# Estimates from a network trained on simulations for known or invented materials (not first-principles results)

ML-r2SCAN run on Sr2HfO4 in Pbam, #55, neutral strontium vacancy, Sr-rich finished: formation energy = 8.78 eV
ML-r2SCAN run on SrPtAs in P-6m2, #187, neutral strontium vacancy, Sr-rich finished: formation energy = 4.50 eV
ML-r2SCAN run on TiNi2Ga2 in I4/mmm, neutral Ni vacancy, Ni-rich finished: formation energy = 0.83 eV
ML-r2SCAN+U run on CoThO3 in Pnma, #62, neutral oxygen vacancy, O-rich finished: formation energy = 5.94 eV
ML-r2SCAN run on Ta3Ti21Ga8Co32 in Pmma, #51, neutral titanium vacancy, Ti-rich finished: formation energy = 1.48 eV
ML-r2SCAN+U run on Ba12Fe7WO28 in P4mm, #99, neutral oxygen vacancy, O-rich finished: formation energy = 0.58 eV
ML-r2SCAN+D4 run on TmInTe3 in R3m, neutral Te vacancy, Te-rich finished: formation energy = 1.76 eV
ML-r2SCAN+rVV10 run on IrHgZn2 in P42/mnm, #136, neutral mercury vacancy, Hg-rich finished: formation energy = 0.78 eV
ML-r2SCAN run on Cd3Cu2O5 in Immm, neutral O vacancy, O-rich finished: formation energy = 2.10 eV
ML-r2SCAN+rVV10 run on Rb3YHo2Se2S4 in P1, neutral Se vacancy, Se-rich finished: formation energy = 5.10 eV
ML-r2SCAN+rVV10 run on Zr3Mn6Cr4Cu4Te22 in C2/m, #12, neutral tellurium vacancy, Te-rich finished: formation energy = 2.01 eV
ML-r2SCAN run on CdCu2O3 in Cc, neutral O vacancy, O-rich finished: formation energy = 2.25 eV